ML estimates for known or invented materials.

Sr2CaIrO6 in Fm-3m, No. 225, at 300 kelvin by ML-r²SCAN => frequency below which heat is carried (90%) 228 cm-1
Lu2SCl4 in Pnna by ML-r²SCAN+rVV10 shifted to the HSE06 gap => refractive index at long wavelengths 1.90